compound  space group  system  method  change in total magnetization [Bohr magnetons]
orthorhombic FeMn2Si6  No. 65  neutral Fe vacancy defect, iron chemical potential at its upper limit  ML-r2SCAN meta-GGA  0.00